The (241) face of AgNiGa₂ [Cmme, #67] was studied in ML-r2SCAN meta-GGA, where its surface energy σ equals 1.0 J m-2.
Si₅O₄Te₆ [C222₁, #20] was studied in ML-HSE06 hybrid DFT, where its estimated band gap equals 2.1 eV.
Sr₃Sm₃Cu₃SnS₁₁ [Pnma, #62] was studied in ML-r2SCAN meta-GGA, where its effective hole mass equals 2.0 m₀.
Ga₁₆BiGe₁₅ [I-43m, #217] was studied in ML-r²SCAN+rVV10, quasi-harmonic to first order, where its mean linear thermal expansion coefficient at 300 K from r2SCAN equals 8 ppm/K.
Within ML-r²SCAN+rVV10, KYbS₂ [Imm2, #44] is found to have a shear modulus μ of 27 GPa.
FeO2 [R-3m] was studied in ML-r²SCAN+U and r²SCAN+U+rVV10, where its ε∞ equals 7.5.
Mo(110) on Sb2O3(100) (valentinite structure) was studied in ML-r²SCAN+rVV10 with HSE06 band edges, where its Schottky barrier Φn equals 1.1 eV.
Within ML-r2SCAN meta-GGA, Ga₅C₃N [P6₃mc, #186] (remark: without LO-TO splitting) is found to have a highest-frequency Γ mode without LO–TO splitting of 820 cm⁻¹.
P63/mmc Dy(10-10) on Pm-3m KTaO3(100) was studied in ML-r²SCAN+rVV10 (remark: this method failed a lab check), where its interface separation energy equals 1.4 J m-2.
Within ML-r²SCAN with HSE06 band edges, Sn on Bi's site in BiMgCdInO6 [R3] (in the growth that favours it most) (remark: further charges may be stable) is found to have a formation energy with the Fermi level at midgap of 1.6 eV.
Within ML-HSE06+SOC, a CdS/In₀.₃₁₂₅Al₀.₆₈₇₅As₀.₈₇₅P₀.₁₂₅ heterostructure on a (001) GaAs substrate (remark: this method failed a lab check) is found to have a CBO (second layer relative to the first layer) of 0.9 eV.
Within ML-r2SCAN meta-GGA, ZnCuAu₆ [P4/mmm, #123] is found to have a shear modulus μ of 20 GPa.
Within ML-r2SCAN meta-GGA, TiC on top of ZnS(110) is found to have a specific interfacial energy of 0.1 J m-2.
monolayer PbI2 on PdTe2 was studied in ML-r²SCAN+rVV10, where its ideal work of separation (unrelaxed) equals 0.2 J m-2.
Within ML-r2SCAN meta-GGA, KSrAsO₄ [Cmcm, #63] is found to have an estimated band gap of 4.5 eV.
Within ML-r²SCAN+rVV10 with HSE06 band edges, the K-terminated KMgF₃(001) (cubic perovskite structure)–Ag(111) interface is found to have a Schottky barrier Φn of 5.5 eV.
The (102) face of La₄AlGe₃ [Pmm2, #25] was studied in ML-RPBE, where its RPBE-calculated adsorption energy E_ads for OH equals -1.8 eV.
Within ML-r²SCAN+rVV10 with HSE06 band edges, trigonal BaZnO₂(0001) contacted by tetragonal Zr₃Si(100) (remark: this method failed a lab check) is found to have a Schottky barrier Φn of 0.3 eV.
Ni₄Ta₂O₉ [P-3c1, #165] was studied in ML-r2SCAN meta-GGA, where its electron effective mass m* equals 8 m₀.
Within ML-r2SCAN meta-GGA, the (321) face of Hg₃BeSe₄ [I-42m, #121] is found to have an ionization potential of 5.6 eV.
Within ML-r2SCAN meta-GGA, the (001) face of K₂CuSi₄O₁₀ [P2₁/m, #11] is found to have an ionization potential of 5.2 eV.
Within ML-r2SCAN meta-GGA, Hf₂Zr₃Ta₂Ga₄N₁₄ [Pna2₁, #33] is found to have an estimated band gap of 1.6 eV.
Within ML-r²SCAN with HSE06 band edges, ScGa₃ on top of AlGaAs₂(110) (remark: this method failed a lab check) is found to have a Schottky barrier Φn of 0.8 eV.
Within ML-r²SCAN with HSE06 band edges, ScNi₂ on top of InAlP₂(001) (remark: this method failed a lab check) is found to have a Schottky barrier Φn of 0.8 eV.
Sc3CoGa2 [P4/mmm] was studied in ML-r2SCAN meta-GGA, where its plasma energy ħω_p equals 3.4 eV.
Within an ML model of a dielectric-dependent hybrid+SOC, a Pb₀.₅Ba₀.₅SnO₃/Na₀.₅K₀.₅NbO₃ heterostructure on a (001) GdScO₃ substrate (remark: this method failed a lab check) is found to have a VBO (first layer relative to the second layer) of 0.1 eV.
C₁₀H₁₂MnN₂O₈S₂ [P2₁/c, #14] was studied in ML-HSE06 hybrid DFT, where its estimated band gap equals 3.4 eV.
The (01-18) face of ordered Cd₀.₂₅Mg₀.₇₅Te [R-3m, #166] was studied in ML-r²SCAN+rVV10, where its surface energy σ equals 0.4 J m-2.
Within ML-r2SCAN meta-GGA, the (001) surface of Sr3Al2N4 [C2/c] (from the bulk band edges) is found to have an ionization potential of 2.7 eV.
1L-WSi₂N₄ on a Ta(111) electrode was studied in ML-r²SCAN+rVV10 with HSE06 band edges (remark: this method failed a lab check), where its Schottky barrier Φn equals 0.2 eV.
Within ML-RPBE, the (100) face of Na₂GaRhTi₂O₈ [P2₁2₁2₁, #19] is found to have a ΔE_Cl (RPBE) of -0.5 eV.
Within ML-HSE06+SOC, an InSb₀.₁₈₇₅As₀.₈₁₂₅/AlP heterostructure on a (001) InP substrate (remark: this method failed a lab check) is found to have a VBO (first layer relative to the second layer) of 1.0 eV.